Machine-learning estimates, not calculations

## HfO2 in Pca21, Ta on Hf's site next to interstitial K
surrogate HSE06 results
remark: shallow levels aren't counted
(0/+1) CTL above the VBM: 4.86 eV